Output of a DFT surrogate for possibly hypothetical materials (not first-principles results)

- CoVS2O8 [P21/c]: ML-r2SCAN+D4 r2SCAN-BTE orientationally averaged lattice thermal conductivity at 300 K in the isotopically pure limit 3.7 W/mK
- ZrInSn [Cmcm]: ML-r2SCAN (remark: without LO-TO splitting) maximum zone-center phonon frequency (no LO-TO splitting) 202 cm-1
- Sr2P2Se6 [P21/c], P and Se on each other's sites, charge: 0: ML-r2SCAN+rVV10 formation energy of a close antisite pair 3.76 eV
- amorphous La2O3-ZnO (molar ratio 35.1:64.9): ML-r2SCAN+rVV10 (remark: a learned potential made the glass) ρ 6.05 g/cm³
- calcium aluminum oxide Ca3Al2O7 [I4/mmm]: ML-PBEsol resistivity ρ at 300 K 54 uOhm cm
- tantalum chromium carbide TaCr7C8 [P-6m2]: ML-r2SCAN E_f 0.04 eV per atom
- neodymium oxide NdO2 [P42/mnm], (110) surface plane: ML-RPBE oxygen adsorption energy calculated with the RPBE functional 2.31 eV
- ML arsenene/Ru(10-10) interface: ML-r2SCAN+rVV10 with HSE06 band edges (remark: this method failed a lab check) Schottky barrier height for electrons 0.96 eV